Properties predicted by machine learning for materials that may not exist (not simulated directly)

Sn₂Ba₅P₆ [P2₁/c] was studied in ML-r2SCAN meta-GGA, where its bulk modulus under hydrostatic loading equals 39 GPa.
PtNi₃Mn₂ [Pmm2] was studied in ML-r2SCAN meta-GGA, where its maximum sphere-projected spin moment equals 3.75 μB.
Within ML-r²SCAN+U shifted to the HSE06 gap, Mn₂KRb₂F₇ [I4/mmm] is found to have a n at 589 nm of 1.48.
Within ML-r2SCAN meta-GGA, ThMg2Zn4Cu2Sn3Rh8 [P4/mmm] is found to have an unscreened Drude plasma frequency ħω_p of 3.64 eV.
ZnAl₂Y₆ [Immm] was studied in ML-r2SCAN meta-GGA, where its interband part of Im ε(ω) at a photon energy of 1 eV equals 36.9.
Within ML-r²SCAN+rVV10, CdRb₂SiTe₄ [C2] is found to have a mass density of 4.59 g/cm³.
AlMn4P2 [P42/mnm] was studied in ML-r2SCAN meta-GGA, where its ρ × λ (worst axis) equals 39.2 ×10⁻¹⁶ Ω m².
NiCo₄B [Cmcm] was studied in ML-r2SCAN meta-GGA, where its T_vis of a 10 nm film equals 20.6 %.